Surrogate-model predictions

compound	space group	case	functional	migration barrier [eV]
BeO	P63mc	migration of the Ga interstitial, wurtzite, +3 charge state	estimated r²SCAN	1.67
ZrSiO4	I41/amd	migration of the Ta interstitial, zircon-type, +2 charge state	surrogate HSE06	0.5
SiC	F-43m	diffusion of the Re_Si-V_Si complex, 3C, -2 charge state	ML-HSE06	3.79
ZrO2	P21/c	migration of the Ag interstitial, monoclinic, neutral	ML-HSE06	2.01
TiSrO3	I4/mcm	migration of the Al interstitial, tetragonal, +3 charge state	ML-estimated r²SCAN	0.89
CdTe	-	migration of the Si interstitial, -2 charge state	ML-predicted HSE06	0.81
HfO2	P21/c	N migration by the interstitial mechanism, monoclinic, charge +1	ML-predicted r²SCAN	2.35
Si3N4	P63/m	migration of the Sn interstitial, β-phase, +1 charge state	ML-predicted r²SCAN	0.26
ZnS	F-43m	Re migration by the interstitial mechanism, zinc-blende, charge 0	ML-estimated r²SCAN	1
AlAs	F-43m	La migration by the interstitial mechanism, zinc-blende, charge +3	surrogate HSE06	1.58
Al5Y3O12	Ia-3d	migration of the Pd interstitial, garnet, +2 charge state	surrogate HSE06	0.95
ZnSe	F-43m	Ti migration by the interstitial mechanism, zinc-blende, charge +1	estimated r²SCAN	1.3
GeO2	P42/mnm	migration of the B interstitial, rutile, +1 charge state	ML-estimated r²SCAN	1.5
Ga2O3	C2/m	W migration by the interstitial mechanism, β-phase, charge +3	estimated r²SCAN	1.5
ZrHfO4	Pc	migration of the Bi interstitial, ordered ferroelectric, +3 charge state	ML-predicted r²SCAN	1.82
Si2N2O	Cmc21	diffusion of the I_N-V_N complex, orthorhombic, +3 charge state	ML-HSE06	4.51